# Properties predicted by machine learning (not simulated directly)

Calculations on Y2Ru2In in P4/mbm, #127 with ML-DFT (r2SCAN) yield a predicted E_gap of 0.00 eV.
Calculations on Cs3CdTe3 in C2/m with ML-r2SCAN+D4 yield a heat of formation of -1.07 eV per atom.
Calculations on Co–Fe–P glass (41 at.% Co, 40 at.% Fe and 19 at.% P) with ML-DFT (r2SCAN) (remark: a learned potential made the glass; the modulus is about 15% above a fully relaxed glass's) yield a Young's modulus of elasticity of 158 GPa.
With ML-DFT (r2SCAN), we obtain for Er3TmC2F4 in P-3m1, #164 a K_0 of 131 GPa.
Calculations on Au (001) on top of molybdenum disilicide-type WSi2 (110) with ML-r2SCAN+rVV10 (remark: this method failed a lab check) yield a reversible work per unit area to separate the interface into two free surfaces of 2.69 J/m2.
Calculations on BaNa7Mn6Al2O20 in P1, #1 with ML-hybrid DFT (HSE06) yield a predicted E_gap of 2.88 eV.
With ML-r2SCAN+rVV10, we obtain for CrS2O6Br2 in P-1, #2 a heat of formation of -1.26 eV per atom.
Calculations on a-Hf0.9B0.1O1.95 on top of 4H-SiC with ML-r2SCAN with hybrid band edges (remark: a learned potential made the glass; this method failed a lab check) yield an electron injection barrier of 1.00 eV.
With ML-DFT (r2SCAN), we obtain for amorphous Al-Y-O-N (cation ratio Al:Y = 72:28, N/(N+O) = 0.16) (remark: a learned potential made the glass) a form. energy of -2.95 eV per atom.
Calculations on a film of La3Sn7 on Ge (111) with ML-DFT (r2SCAN) yield an interfacial energy γ of 0.08 J/m2.
With ML-r2SCAN+rVV10 with HSE06 band edges, we obtain for the MnF2 (100) (P4_2/mnm)/RbI (100) (Fm-3m) interface, coincidence cell 2 a valence band lineup (MnF2 measured from RbI) of -0.51 eV.
Calculations on Co2TiO3 in Pccm, #49 with ML-r2SCAN+U yield a predicted E_gap of 0.45 eV.
Calculations on In dissolved in Cu at 900 K with ML-DFT (r2SCAN) yield a free energy of grain boundary segregation of -0.54 eV.
With ML-r2SCAN and r2SCAN+rVV10, we obtain for NO2 in P1, #1 an ion-clamped dielectric constant of 2.70.
With ML-r2SCAN+rVV10, we obtain for amorphous ZnInSiOx (Zn:In:Si = 54:29:17) (remark: a learned potential made the glass) an energy of formation from the elements of -1.93 eV per atom.
Calculations on Hf3C2N in P-3m1, #164 with ML-PBEsol + spin-orbit coupling yield an intrinsic resistivity at 300 K of 9.8 μΩ·cm.